Properties predicted by machine learning for known or invented materials (not calculations):

Compound	Space group	System	Functional	Result
ScIr2BC	Cmcm	(112) surface	ML-r2SCAN	DFT-r2SCAN adsorption energy of atomic hydrogen -0.80 eV
(110)-oriented BiIr4Sc3 surface	No. 229	-	ML-RPBE	Ead of H using RPBE -0.74 eV
(01-18)-oriented Ti2HfKN4 surface	No. 160	-	an ML model of the study of adsorption in HSE06+D4 (starting from r2SCAN's structures)	adsorption energy E_ads of OH calculated using HSE06 with the D4 dispersion correction -1.53 eV
(110)-oriented NpGd2N4 surface	No. 55	-	an ML model of the study of adsorption in HSE06 (starting from r2SCAN+rVV10's structures)	sulfur adsorption energy calculated with the HSE06 hybrid functional -1.28 eV
GeSi2Te4SeS	I212121	(013) surface	an ML model of the study of adsorption in HSE06+D4 (starting from r2SCAN+rVV10's structures)	adsorption energy of sulfur from HSE06 with the D4 dispersion correction -0.24 eV
(010)-oriented TiMgPm2O6 surface	No. 14	-	ML-RPBE	Ead of H using RPBE 0.20 eV
BaRa2SnPb2O9	Cc	(110) surface	ML-RPBE	Ead of O using RPBE 2.59 eV
(10-14)-oriented Nb2PN surface	No. 166	-	ML-r2SCAN	DFT-r2SCAN adsorption energy of atomic hydrogen -0.32 eV
(001)-oriented Cu5Ca6 surface	No. 139	-	ML-r2SCAN	DFT-r2SCAN adsorption energy of atomic chlorine -3.05 eV
(110)-oriented CdMg2SeTe2 surface	No. 36	-	an ML model of the study of adsorption in HSE06+D4 (starting from r2SCAN's structures)	adsorption energy of hydrogen from HSE06 with the D4 dispersion correction 1.65 eV
(011)-oriented AlGa2Zn6 surface	No. 2	-	ML-r2SCAN	DFT-r2SCAN adsorption energy of atomic fluorine -1.08 eV
(110)-oriented W3Ge2 surface	No. 58	-	ML-RPBE	ΔE_ads(OH) at the RPBE level -0.66 eV
(01-14)-oriented Ta2Hf3N6 surface	No. 164	-	an ML model of the study of adsorption in HSE06+D4 (starting from r2SCAN's structures)	adsorption energy of fluorine from HSE06 with the D4 dispersion correction -2.72 eV
(20-1)-oriented NbZr2O5 surface	No. 12	-	ML-RPBE	ΔE_ads(OH) at the RPBE level -1.28 eV
(0001)-oriented NiSr surface	No. 166	-	an ML model of the study of adsorption in HSE06+D4 (starting from r2SCAN+rVV10's structures)	adsorption energy E_ads of CO calculated using HSE06 with the D4 dispersion correction -0.75 eV
(111)-oriented Hf4Ge2As surface	No. 227	-	ML-r2SCAN	DFT-r2SCAN adsorption energy of atomic hydrogen -1.32 eV